Estimates, from a fitted model

Sc0.97La0.03PO4 features an ML-estimated band gap of 6.50 electron-volts.